At the ML-r²SCAN+rVV10 level, double perovskite Ca₃WO₆(001) covered by cubic CdSe(110) (remark: this method failed a lab check) shows a work of separation of 0.85 J/m2.